Estimates, from a fitted model

Parameter used for Ta3Sb2 [R-3m] — ML-estimated Debye temperature θ_D: 174 K

FeLu6N2 displays an ML-estimated Debye θ of 370 K.